Predictions of a model fitted to DFT.

We ran ML-r2SCAN on NRu2SbSc in Cmcm and found that its lowest bulk plasmon energy is 18 eV.
We ran ML-r²SCAN+U on CoK2Li3O4 in Pnnm and found that its logarithmic volume derivative of the magnetic moment is 0.0.